Surrogate-model predictions for known or invented materials:

formula, space group, theory, estimated Eg [eV]
Zn2MnPaO6, "P1, No. 1", ML-HSE06 hybrid DFT, 2.9
La(OH)Br2, "P2_1/m, No. 11", ML-HSE06 hybrid DFT, 5.1
HgMn3In2As2S4, "Pmn2_1, No. 31", ML-HSE06 hybrid DFT, 1.4
HgAsPHF13, "P2_1, No. 4", ML-HSE06 hybrid DFT, 5.6